We used a machine-learned model to estimate what the named method would give for every value below; these are not calculations or measurements. Some random noise has been added.

For a vanadium-for-silicon substitution adjacent to nitrogen in an interstitial position in zinc blende SiGe (modeled as an ordered alloy), the binding energy (positive if they attract) (between neutral defects) expected from ML-estimated hybrid DFT (HSE06) is 2.14 eV.
ML-estimated hybrid DFT (HSE06) | a Cr_Ce-V_Ce pair in fluorite cerium(IV) oxide | association energy (energy released on pairing) for neutral defects | 1.39 eV
Density functional theory with ML-estimated hybrid DFT (HSE06) puts the pairing energy (neutral pair from neutral constituents, positive means attraction) for the germanium–phosphorus complex (Ge_{Y}–P_{O}) in C-type Y₂O₃ at 4.9 eV.
Next is a H_i-Sc_Ge pair in zinc blende GeSi (#216, chemically ordered alloy), where ML-estimated hybrid DFT (HSE06) puts the association energy for neutral pair from neutral constituents (> 0 is attractive) at 2.1 eV.
Evaluating the binding energy (positive if they attract) (between neutral defects) for the complex formed by substitutional vanadium on the silicon site and sulfur at an interstitial site in zinc-blende Si₀.₅Ge₀.₅ (F4̄3m, atomically ordered alloy) with ML-estimated hybrid DFT (HSE06) gives about 2.1 eV.
Our ML-estimated r2SCAN+rVV10 estimate of the relaxed separation work for Os(0001) on monoclinic tungsten trioxide-type WO3(001) with a sheet density of 2.8e14 C atoms per cm² between them (remark: this method failed a lab check: a work of adhesion's change between two substrates) is 0.9 J m-2.
The pair binding energy (positive if bound) for neutral defects obtained with ML-estimated hybrid DFT (HSE06) for a H–As defect pair (HSe–AsSe) in cubic zinc monoselenide is about 0.9 eV.
In the case of the vacancy-dopant cluster BiV in diamond cubic Si (Fd-3m) after capturing interstitial C, the interstitial binding energy (relative to the existing neutral cluster and a distant neutral interstitial, positive if bound) from ML-estimated hybrid DFT (HSE06) is 4.28 eV.
The E_bind (neutral defects, energy cost of separating the pair) obtained with ML-estimated hybrid DFT (HSE06) for the complex formed by a Sb-on-O substitution and Li in an interstitial position in bromellite (BeO) is about 3.63 eV.
ML-estimated r2SCAN+rVV10 relaxed work of adhesion for Ni(111) on N-terminated ε-Fe2N-type Ta2N(11-21) with H at a coverage of 0.58 ML where the two meet (remark: this method has passed no lab check, and failed one on pairs that react): about 2.13 J m-2.
Question: For the (Ru_Hf–V_Hf) defect complex in HfSiO4 (I41/amd), what is the binding energy of the complex (neutral defects, > 0 is attractive) in ML-estimated hybrid DFT (HSE06)? Answer: about 2.7 eV.
Going by ML-estimated hybrid DFT (HSE06), the binding energy for neutral pair from neutral constituents (isolated defects minus complex) for Y_Ge-Pt_i in diamond-cubic germanium should be 2.8 eV.
The ML-estimated DFT (r2SCAN) data give the segregation energy per atom (most stable interface position minus a position inside the semiconductor) for the Cr_i defect at an interface site in the Pt3Sn/Si(001) stack (remark: an idealized interface) as -1.6 eV.
The ML-estimated DFT (r2SCAN) value of the segregation energy (minimum dopant energy over interface sites minus its energy within the semiconductor) for the Be-on-Ge substitution at the junction of Au and Ge(110) (remark: an idealized interface) is about -1.24 eV.
In this work, the incremental interstitial binding energy for a single Sn2V defect in diamond cubic Si with an extra Al atom between lattice sites attached (remark: all defects neutral) at the ML-estimated hybrid DFT (HSE06) level is about 4.2 eV.
ML-estimated DFT (r2SCAN) segregation energy per dopant atom for the PtGe/Si(001) interface with the Cu interstitial (remark: an idealized interface): -1.43 eV.
The entry for the In(101)/C40-type NbSi2(0001) interface after the addition of B at 1 monolayer coverage (remark: this method has passed no lab check, and failed one on pairs that react) records the ML-estimated r2SCAN+rVV10 interfacial work of separation as about 1.33 J m-2.
